Output of a DFT surrogate for real and hypothetical materials (not simulated directly).

[ML-r2SCAN meta-GGA] Sr14MgGa2Ni4 [P-3m1]: ħω_p = 1.7 eV
[ML-r2SCAN meta-GGA] La3CoC3 [Cmcm]: ħω_p = 1.8 eV
[ML-r2SCAN meta-GGA] intermetallic Ba2Ti2Cd6Au [P42/m]: Drude plasma frequency calculated with r2SCAN = 2.1 eV
[ML-r2SCAN meta-GGA] intermetallic FeZr2 [I4/mmm]: ħω_p = 4.0 eV
[ML-r2SCAN meta-GGA] Ti4GeC2As [P3m1]: ħω_p = 3.9 eV
[ML-r2SCAN meta-GGA] LaNi2GaSi [P4/nmm]: ħω_p = 4.3 eV
[ML-r2SCAN meta-GGA] intermetallic AgLi [Cmmm]: ħω_p = 7.1 eV
[ML-r2SCAN meta-GGA] MgV3S6 (magnesium vanadium sulfide) [P6322]: ħω_p = 0.9 eV
[ML-r²SCAN+rVV10] ZrTaV3PtSe10 [C2]: ħω_p = 0.9 eV
[ML-r²SCAN+rVV10] La5Ta2NbTe10Rh [P-1]: ħω_p = 1.1 eV
[ML-r²SCAN+rVV10, from the Fermi surface] intermetallic Li2Co3 [P4/m]: mean plasma energy ħω_p = 5.1 eV
[ML-r2SCAN meta-GGA] Sc6Pt2O (scandium platinum oxide) [P21/c]: Drude plasma frequency calculated with r2SCAN = 1.5 eV